Estimates, from a fitted model

Table. ML-estimated bulk modulus [GPa].
CeNi₃Si = 120
SrSb = 38
AlS = 32
K₂AlSiAs₃ = 26
MnGeP₂ = 70
Zr₀.₉₄₂Lu₀.₀₅₈O₁.₉₇₁ = 180
GaMnO₂ = 140
Ca₂Bi₂Te₂O₁₁ = 100
Ta5NbC6 = 340
PbFe₂Si₂O₈ = 90
K₂CoSO₅ = 42
P₅Pd₁₂ = 160
LaNi₄P₁₂ (Im3̄, cubic) = 140
CaLiF₃ = 75
Cu₀.₀₄K₀.₉₆Os₂O₆ = 150
Tb0.9Ho0.1Te2Ag = 46
P-3m1 Ce2SeO2 = 90
Fddd NaSn6Au4 = 72
YAl₂Ni₂C = 140
HfCaF₆ = 45
YRe6 = 270
C2/m AlAu2Te3 = 32
Ce₂Tl₈Ir (P4/mmm, tetragonal) = 60
TbGd = 39